ML-r2SCAN with HSE06 band edges gives Nd on Sr's site in Sr3WO6 (R-3) (remark: further charges may be stable; 4f levels left out) a (0/+) thermodynamic transition level above the valence band edge of 3.8 eV.

ML-r2SCAN+rVV10 with HSE06 band edges gives Se on P's site in InP (F-43m) (remark: further charges may be stable) a (0/+) thermodynamic transition level above the valence band edge of 1.4 eV.

ML-HSE06 predicts that (As₄S₆)(S₈)₃ (P1, no. 1) has a high-frequency dielectric constant ε∞ of 4.3.

ML-r2SCAN gives Se at infinite dilution in body-centered cubic tungsten a heat of solution ΔH_sol from the pure element of 3.0 eV.

ML-r2SCAN+rVV10 gives MoAsSe₂ (P3, no. 143) a formation energy per atom of -0.5 eV per atom.

ML-r2SCAN+rVV10 with HSE06 band edges predicts that a P4/nmm NaMgAs (001)/P2₁/m TiS₃ (001) stack has a band offset VBM(NaMgAs) − VBM(TiS₃) of 0.6 eV.

ML-r2SCAN+rVV10 predicts that SnGaZnOx glass (Sn:Ga:Zn = 44:41:15) (remark: a learned potential made the glass) has a modulus of elasticity of 124 GPa.

ML-r2SCAN+rVV10 with HSE06 band edges predicts that monolayer Bi₂Se₃ supported on Sb (011̄2) (remark: this method failed a lab check) has an electron Schottky barrier of -0.7 eV.

ML-r2SCAN+rVV10 with HSE06 band edges gives a F4̄3m VFeSb (100)/P6₃/m Si₃N₄ (112̄0) stack a band offset VBM(VFeSb) − VBM(Si₃N₄) of 1.6 eV.

ML-r2SCAN with HSE06 band edges predicts that NbZn3 on c-BN(001) (remark: this method failed a lab check) has an electron Schottky barrier of 3.3 eV.

ML-r2SCAN+rVV10 predicts that Cs₂KLuI₆ (P4̄, no. 81) has a compression modulus of 12 GPa.

ML-r2SCAN predicts that the Pd_Y + Y_Pd antisite pair in YPd₂ (Imma, no. 74) (charge: 0) has an energy cost of swapping two nearby atoms of 2.6 eV.

ML-PBEsol gives a (101̄1)-oriented surface of Mg₃ScN₃ (R3̄, no. 148) an ionisation energy of 3.4 eV.

ML-r2SCAN gives CuGe₃ (Cmmm, no. 65) a modulus of rigidity (G) of 35 GPa.

ML-r2SCAN+rVV10 gives SrMg₂ScBN (Pmmm, no. 47) a Drude plasma frequency of 3.5 eV.

ML-r2SCAN gives Ca₂Ga₃Si (Pmm2, no. 25) a formation energy per atom of -0.6 eV per atom.